Neural-network predictions for known or invented materials (not first-principles results)

P (space group P3121, no. 152), C on a lattice site by ML-r2SCAN+rVV10 with HSE06 band edges (remark: further charges may be stable) → (−1/0) charge transition level above the VBM 0.72 eV
Ni2UO2(PO4)2 (space group Aea2) by ML-r2SCAN meta-GGA → κL (avg., isotopically pure, 300 K, r2SCAN-BTE) 2.41 W/(m K)